Estimated by a model fitted to DFT

P21/m MoTe2(001) on Fm-3m Li2Te(110) by ML-r²SCAN+rVV10 (remark: this method failed a lab check: work of separation) -> work of separation 0.29 J/m²
V(100) [Im-3m]/NdPO4(001) [P2_1/c] junction by ML-r²SCAN+rVV10 (remark: this method failed a lab check: work of separation) -> work of separation 2.01 J/m²
Pt(110) [Fm-3m]/Ti5Si4(101) [P4_12_12] junction by ML-r²SCAN+rVV10 -> work of separation 5.55 J/m²
HfSi2(010) [Cmcm]/B(01-12) [R-3m] junction by ML-r²SCAN+rVV10 (remark: this method failed a lab check: work of separation) -> work of separation 4.61 J/m²
Cmce P(010) on P-3m1 MgAl2C2(0001) by ML-r²SCAN+rVV10 -> work of separation 0.75 J/m²
TaN(100) [Fm-3m]/NbC(100) [Fm-3m] junction by ML-r²SCAN+rVV10 -> work of separation 3.91 J/m²
HfSi2(010) [Cmcm]/Pd4S(001) [P-42_1c] junction by ML-r²SCAN+rVV10 -> work of separation 5.02 J/m²
SrCaSn(100) [Pnma]/Na3OCl(100) [Pm-3m] junction by ML-r²SCAN+rVV10 -> work of separation 1.24 J/m²